Machine-learning estimates for possibly hypothetical materials

Calculations on Ag12Tc2Cu3FeF29 (space group C2/m) with ML-r²SCAN+U yield an E_form of -1.71 eV/atom.